## HfMo2/3C-SiC(110) metal-semiconductor junction
ML-r2SCAN with HSE06 band edges results
remark: this method failed a lab check
electron injection barrier: 0.5 eV

## non-crystalline Ta0.52Zr0.25Ti0.2Ge0.03O2.26
ML-r2SCAN+rVV10 results
remark: a learned potential made the glass
mass density (ρ): 6.5 g cm⁻³

## CuZn(110) on WO3(010) (monoclinic tungsten trioxide structure)
ML-r2SCAN+rVV10 results
remark: this method failed a lab check
separation work: 0.7 J m⁻²

## Ba6Mg6BiPd6 (R3m), (01-15) surface
ML-r2SCAN results
vacuum work function: 2.7 eV

## Ga0.3125Al0.6875P–Al0.6875Ga0.3125As0.125P0.875 heterointerface, pseudomorphic on GaP(001)
ML-HSE06 with spin–orbit coupling results
remark: this method failed a lab check
CBM of Al0.6875Ga0.3125As0.125P0.875 relative to Al0.6875Ga0.3125P: 0.0 eV

## rhombohedral InSe(0001) covered by tetragonal ZrO2(100)
ML-r2SCAN+rVV10 results
remark: this method failed a lab check
ideal work of separation (W_sep): 0.4 J m⁻²

## P21/c MoO2(010) on Cmcm InI(010)
ML-r2SCAN+rVV10 with HSE06 band edges results
remark: this method failed a lab check
electron injection barrier: 1.6 eV

## Ba3PtZrS6(001) surface (#15), from the bulk band edges
ML-r2SCAN results
VBM depth below vacuum: 4.7 eV